Estimates for ideal, clean interfaces

formula & method & remark & work of separation [J m-2] \\
\hline
β-MoTe₂ (001) with a MoB (001) overlayer & estimated r2SCAN+rVV10 & - & 1.2 \\
Pnma YCuS2(100) on Fm-3m BaS(100) & estimated r2SCAN+rVV10 & - & 0.5 \\
P63/mmc Ti3SiC2(0001) on Im-3m Nb(110) & estimated r2SCAN+rVV10 & - & 4.8 \\
CaSO₄ (001) with a Zr₂Se (010) overlayer & estimated r2SCAN+rVV10 & this method failed a lab check: work of separation & 0.8 \\
Ga (010)/B-terminated MgB₂ (101̄4) & estimated r2SCAN+rVV10 & this method has passed no lab check, and failed one on pairs that react & 1.8 \\
ZnTiO₃ (0001) with a Ni₃C (011̄2) overlayer & estimated r2SCAN+rVV10 & this method failed a lab check: work of separation & 2.4 \\
Ti₃InN (110) with a Ti₂Se (100) overlayer & estimated r2SCAN+rVV10 & - & 3.3 \\
TbHg (100) with a NbO (100) overlayer & estimated r2SCAN+rVV10 & - & 2.9 \\
InF₃ (0001) with a PrH₂ (111) overlayer & estimated r2SCAN+rVV10 & this method failed a lab check: work of separation & 2.2 \\
Rh (100) with a TbAs (100) overlayer & estimated r2SCAN+rVV10 & - & 3.2 \\
PtTe (0001) with a ScRh₃ (110) overlayer & estimated r2SCAN+rVV10 & - & 2.2 \\
Ca₃GeO (121) with a CaF₂ (110) overlayer & estimated r2SCAN+rVV10 & - & 1.4 \\
CoSn₂ (100) with a ScRh₃ (110) overlayer & estimated r2SCAN+rVV10 & - & 3.3 \\
LiTl (110) with a MnIr (101) overlayer & estimated r2SCAN+rVV10 & - & 2.4 \\
LaZn₅ (0001) with a TiAlN₂ (001) [rock salt (100)] overlayer & estimated r2SCAN+rVV10 & - & 1.9 \\
La₂GeI₂ (0001) with a TiRu (110) overlayer & estimated r2SCAN+rVV10 & this method failed a lab check: work of separation & 0.8 \\